## SrNi2O6 (P-31m)
ML-HSE06 results
predicted band gap: 2.03 eV

## BrPtIrIn (I-4m2)
ML-r2SCAN results
predicted band gap: 0.00 eV

## BaSrAl4O8 (P21), neutral O vacancy, O-rich
ML-r2SCAN results
formation energy: 6.42 eV

## ordered Ca0.25Sr0.75HfO3 (P4/mmm)
ML-HSE06 results
predicted band gap: 5.42 eV

## LiCaMgSiN3 (C2/m)
ML-r2SCAN results
remark: without LO-TO splitting
highest zone-center phonon: 918 cm-1

## amorphous Se50Mg37B13 oxynitride with 38% N
ML-r2SCAN results
remark: a learned potential made the glass
static dielectric constant: 9.8

## Ti2Sc5C4N3 (R-3m)
ML-PBEsol results
resistivity at 300 K: 17.6 μΩ cm

## C15H16ClN3O4 (P-1)
ML-HSE06 results
remark: without LO-TO splitting
highest zone-center phonon: 3255 cm-1

## PbNi(BO3)2 (R32)
ML-r2SCAN results
bulk modulus: 156 GPa

## film of Cd(0001) on Mg-terminated MgB2(0001)
ML-r²SCAN+rVV10 results
remark: this method failed a lab check
work of separation: 1.47 J/m²

## PAs (P-62m), (10-10) surface
ML-RPBE results
adsorption energy of H by RPBE: 0.23 eV

## TiP2Se6 (Fdd2), Se antisite on the Ti site
ML-r²SCAN+rVV10 with HSE06 band edges results
remark: further charges may be stable
transition level above valence band (+1/0): 0.35 eV